Approximate values from a learned model for known or invented materials:

ML-r2SCAN with hybrid band edges run on a-P0.9B0.1O2.4/Ga2AsP (remark: a learned potential made the glass; this method failed a lab check) finished: conduction-edge offset (P0.9B0.1O2.4 relative to Ga2AsP) = 3.7 eV
an ML model of the study of a defect (r2SCAN, against HSE06's band edges) run on monoclinic Cu6Zn3Sn3Se4S8 (space group Cm), Co_Cu (remark: further charges may be stable) finished: defect formation energy for a midgap Fermi level, minimized over the allowed atomic chemical potentials = 0.4 eV